Output of a DFT surrogate for known or invented materials (not calculations):

amorphous tellurium hafnium strontium oxide (Te0.67Hf0.21Sr0.12O1.88) | ML-r²SCAN+rVV10 (remark: a learned potential made the glass) | formation energy -1.88 eV/atom
AgLa3GeS7 (space group P1), Ti_La defect, in the growth environment that most promotes this defect | ML-r²SCAN with HSE06 band edges (remark: further charges may be stable) | formation energy with Fermi level in mid gap 1.69 eV
amorphous Si57K28Fe15 oxide | ML-r²SCAN+rVV10 (remark: a learned potential made the glass) | density 2.52 g/cm³
SnZnHg2O4 (space group I-42m) | ML-TASK | estimated band gap 0.42 eV
VCr3Te8 (space group P-1) | ML-r²SCAN+rVV10 | estimated band gap 0.00 eV
monolayer WSSe (S side down) in contact with Fe(110) | ML-r²SCAN+rVV10 | unrelaxed work of separation 1.40 J/m²
amorphous ZrHfSiAlON (20.8 at.% Zr, 12.1 at.% Hf, 2.6 at.% Si, 2.3 at.% Al, 38 at.% O and 24.3 at.% N) | ML-r²SCAN+rVV10 (remark: a learned potential made the glass) | density 6.76 g/cm³
BaSc2Se4 (space group Cccm) | ML-HSE06 hybrid DFT | electronic permittivity 6.32
BeGeAs2 (space group I-42d), Ir_Ge defect | ML-r²SCAN with HSE06 band edges (remark: further charges may be stable) | transition level above valence band (+1/0) 0.21 eV
TlNaBa6K3Br19 (space group Cmcm) | ML-r²SCAN+rVV10 | mean electron mass 1.30 m_e
amorphous Sb51As18S31 | ML-r²SCAN+rVV10 (remark: a learned potential made the glass) | density 5.00 g/cm³
Ba4MgAsRuAu5 (space group P4/mmm) | ML-GGA-PBEsol | bulk modulus 53 GPa
Ag (space group Fm-3m), Ag migration by the vacancy mechanism, path: the easiest | ML-r²SCAN on a learned potential's paths | migration barrier 0.55 eV
AgIrS2O8 (space group C2/m), V_O defect | ML-HSE06 hybrid DFT (remark: further charges may be stable) | transition level above valence band (0/-1) 2.39 eV
KB3CN2 (space group Amm2), (010) surface plane, from the bulk band edges | ML-HSE06 hybrid DFT | ionization energy 1.97 eV
monolayer WSi2N4 in contact with TiTe2 | ML-r²SCAN+rVV10 with HSE06 band edges (remark: this method failed a lab check) | electron barrier 2.00 eV